orthorhombic Sr₂In₂Se₅ (Pbca), (110) surface plane by ML-DFT-r2SCAN => specific surface energy 0.47 J m⁻²
orthorhombic Mg₃In₄Ge₁₂Ir₉Pt₂ (Pmmm) by ML-DFT-r2SCAN => ω_p 3.38 eV